Approximate values from a learned model:

ML-HSE06 + spin-orbit coupling run on In0.1875Al0.8125As/In0.6875Ga0.3125As on GaAs(001) finished: estimated band gap of In0.6875Ga0.3125As = 0.533 eV
ML-HSE06 + spin-orbit coupling run on junction between InGaP (In fraction 0.3125) and GaAsP (P fraction 0.375), pseudomorphic on GaAs(110) finished: estimated band gap of GaAs0.625P0.375 = 1.55 eV
ML-HSE06 + spin-orbit coupling run on junction between InAlSb (In fraction 0.125) and InAlAs (In fraction 0.6875), pseudomorphic on GaSb(001) finished: estimated band gap of In0.6875Al0.3125As = 0.68 eV
ML-HSE06 + spin-orbit coupling run on junction between InAlP (In fraction 0.5) and AlGaAs (Al fraction 0.0625), pseudomorphic on In0.25Ga0.75As(001) finished: estimated band gap of Al0.0625Ga0.9375As = 1.08 eV
ML-HSE06 + spin-orbit coupling run on junction between SiGe (Ge fraction 0.03125) and SiGe (Ge fraction 0.8125), pseudomorphic on Si0.5Ge0.5(001) finished: estimated band gap of Si0.1875Ge0.8125 = 0.81 eV
ML-HSE06 + spin-orbit coupling run on junction between SiGe (Ge fraction 0.75) and SiGe (Ge fraction 0.46875), pseudomorphic on InP(001) finished: estimated band gap of Si0.53125Ge0.46875 = 0.430 eV
ML-HSE06 + spin-orbit coupling run on junction between AlGaSb (Al fraction 0.1875) and AlGaSb (Al fraction 0.875), pseudomorphic on In0.25Al0.75Sb(001) finished: estimated band gap of Al0.875Ga0.125Sb = 1.30 eV
ML-HSE06 + spin-orbit coupling run on junction between In0.8125Al0.1875As0.625P0.375 and InAlAs (In fraction 0.625), pseudomorphic on AlAs0.25Sb0.75(001) finished: estimated band gap of In0.625Al0.375As = 0.95 eV
ML-HSE06 + spin-orbit coupling run on junction between GaAsSb (Sb fraction 0.25) and InAlAs (In fraction 0.6875), pseudomorphic on InP(001) finished: estimated band gap of In0.6875Al0.3125As = 1.00 eV
ML-HSE06 + spin-orbit coupling run on junction between In0.25Al0.75As0.625P0.375 and ZnCdS (Zn fraction 0.4375), pseudomorphic on GaAs(110) finished: estimated band gap of Zn0.4375Cd0.5625S = 2.52 eV
ML-HSE06 + spin-orbit coupling run on junction between ZnMgSe (Zn fraction 0.875) and AlP, pseudomorphic on InP(110) finished: estimated band gap of AlP = 1.63 eV
ML-HSE06 + spin-orbit coupling run on In0.6875Al0.3125As0.5625P0.4375/In0.8125Al0.1875As on In0.3125Ga0.6875As(001) finished: estimated band gap of In0.8125Al0.1875As = 0.77 eV
ML-HSE06 + spin-orbit coupling run on Si0.1875Ge0.8125/Si0.6875Ge0.1875Sn0.125 on GaAs(110) finished: estimated band gap of Si0.6875Ge0.1875Sn0.125 = 0.80 eV
ML-HSE06 + spin-orbit coupling run on junction between In0.0625Al0.5Ga0.4375As and GaAsSb (Sb fraction 0.1875), pseudomorphic on GaAs(001) finished: estimated band gap of GaAs0.8125Sb0.1875 = 1.00 eV
ML-HSE06 + spin-orbit coupling run on junction between Mg0.125Cd0.25Zn0.625O and InGaN (In fraction 0.25), pseudomorphic on Al0.5Ga0.5N(10−10) finished: estimated band gap of In0.25Ga0.75N = 2.14 eV
ML-HSE06 + spin-orbit coupling run on ZnSe0.875Te0.125/Zn0.1875Mg0.8125S on Ge(110) finished: estimated band gap of Zn0.1875Mg0.8125S = 4.12 eV
ML-HSE06 + spin-orbit coupling run on junction between Si0.1875Ge0.75Sn0.0625 and In0.0625Al0.8125Ga0.125As0.1875P0.8125, pseudomorphic on Si0.875Ge0.125(001) finished: estimated band gap of In0.0625Al0.8125Ga0.125As0.1875P0.8125 = 1.83 eV
ML-HSE06 + spin-orbit coupling run on Ge/Si0.9375Ge0.0625 on In0.25Al0.75As(001) finished: estimated band gap of Si0.9375Ge0.0625 = 0.481 eV
ML-HSE06 + spin-orbit coupling run on junction between InAlP (In fraction 0.5625) and Al0.1875Ga0.8125As0.25P0.75, pseudomorphic on In0.8125Ga0.1875P(001) finished: estimated band gap of Al0.1875Ga0.8125As0.25P0.75 = 1.24 eV
ML-HSE06 + spin-orbit coupling run on junction between ZnCdSe (Zn fraction 0.4375) and Zn0.9375Mg0.0625S0.3125Se0.6875, pseudomorphic on Zn0.875Cd0.125Se(001) finished: estimated band gap of Zn0.9375Mg0.0625S0.3125Se0.6875 = 2.43 eV
ML-HSE06 + spin-orbit coupling run on AlP0.5Sb0.5/In0.375Al0.625As0.6875Sb0.3125 on GaAs0.55P0.45(110) finished: estimated band gap of In0.375Al0.625As0.6875Sb0.3125 = 0.77 eV
ML-HSE06 + spin-orbit coupling run on In0.5Ga0.5P/Al0.5Ga0.5As on GaAs(001) finished: estimated band gap of Al0.5Ga0.5As = 1.96 eV
ML-HSE06 + spin-orbit coupling run on junction between In0.5625Al0.4375As0.4375P0.5625 and GaAs, pseudomorphic on GaAs(001) finished: estimated band gap of GaAs = 1.30 eV
ML-HSE06 + spin-orbit coupling run on GaAs/Zn0.875Mg0.125Se on GaAs(001) finished: estimated band gap of Zn0.875Mg0.125Se = 2.41 eV